Rough figures, taken from calculations and perturbed at random

Task: estimate the approximate HSE06 result for the Cl_O-V_O pair in monoclinic ZrO2 (space group P21/c).
Answer: thermodynamic -1/-2 level above the valence band 5.17 eV

Task: estimate the approximate HSE06 result for the Sr_Hf-Zr_Hf pair in monoclinic HfO2 (remark: the host may rearrange around Sr_Hf–Zr_Hf(+1)).
Answer: +1/0 ionization level above the VBM 1.25 eV